Surrogate-model predictions

[estimated r2SCAN+rVV10] hexagonal WN(10-10)/cubic LaSb(100): work per unit area to separate the interface into two free surfaces = 1.4 J m-2
[estimated r2SCAN+rVV10] orthorhombic FeAl₆(100)/orthorhombic NbB(001): work per unit area to separate the interface into two free surfaces = 3.8 J m-2
[estimated r2SCAN+rVV10] monoclinic Ga₂O₃(100)/tetragonal LaOBr(001): work per unit area to separate the interface into two free surfaces = 0.3 J m-2
[estimated r2SCAN+rVV10] hexagonal Zr(10-10)/cubic HfW₂(100): work per unit area to separate the interface into two free surfaces = 5 J m-2
[estimated r2SCAN+rVV10] orthorhombic YGe(111)/hexagonal InGaO₃(0001) (remark: this method failed a lab check: work of separation): work per unit area to separate the interface into two free surfaces = 2.1 J m-2
[estimated r2SCAN+rVV10] hexagonal La(0001)/tetragonal ZrO₂(101) (remark: this method failed a lab check: work of separation): work per unit area to separate the interface into two free surfaces = 1.7 J m-2
[estimated r2SCAN+rVV10] 4H-CdBr₂(0001)/hexagonal InGaO₃(10-10): work per unit area to separate the interface into two free surfaces = 0.3 J m-2
[estimated r2SCAN+rVV10] L10 NbIr(101)/L10 MnPt(110): work per unit area to separate the interface into two free surfaces = 4.1 J m-2
[estimated r2SCAN+rVV10] Fm-3m Co(100) on Cmcm CaAg(111): work per unit area to separate the interface into two free surfaces = 2.4 J m-2
[estimated r2SCAN+rVV10] trigonal Nd₂O₂S(0001)/monoclinic LaNbO₄(22-1): work per unit area to separate the interface into two free surfaces = 1.3 J m-2
[estimated r2SCAN+rVV10] Cmcm HfSi2(001) on Fm-3m Ag(111): work per unit area to separate the interface into two free surfaces = 2.1 J m-2
[estimated r2SCAN+rVV10] rock-salt LaBi(100)/rhombohedral ScCl₃(0001) (remark: this method failed a lab check: work of separation): work per unit area to separate the interface into two free surfaces = 0.2 J m-2
[estimated r2SCAN+rVV10] cubic PbTe(100)/monoclinic Cu₂SnS₃(010): work per unit area to separate the interface into two free surfaces = 0.6 J m-2
[estimated r2SCAN+rVV10] fcc Cu(110)/cubic PtAl(100): work per unit area to separate the interface into two free surfaces = 3 J m-2
[estimated r2SCAN+rVV10] cubic AlP(110)/orthorhombic CaZrO₃(010): work per unit area to separate the interface into two free surfaces = 1.6 J m-2
[estimated r2SCAN+rVV10] cubic RuAl(110)/rhombohedral TlBiS₂(10-14) (remark: this method failed a lab check: work of separation): work per unit area to separate the interface into two free surfaces = 1.9 J m-2